Machine-learning estimates, not calculations

According to estimated r²SCAN+rVV10, tetragonal Ba2TiSi2O8(110) with a tetragonal Hf3Si2(111) overlayer (remark: this method failed a lab check: work of separation) has a work of separation of 1.85 J/m².
According to estimated r²SCAN+rVV10, wurtzite-stannite Cu2ZnSiS4(010) with a zircon-type CaCrO4(100) overlayer has a work of separation of 0.7 J/m².